ML-DFT (r2SCAN) predicts that CdGaF5(130) surface (C2221) has an ionisation energy of 9.3 eV.
ML-DFT (r2SCAN) gives BaAgInP2 (C2/m) an electron band mass of 0.21 m₀.
ML-hybrid DFT (HSE06) predicts that Fe2O(AsO4) (Pnma) has a predicted band gap of 1.8 eV.
ML-r2SCAN+rVV10 gives amorphous barium-sulfur (6 at.% Ba and 94 at.% S) (remark: a learned potential made the glass) a mass density ρ_m of 2.3 g/cc.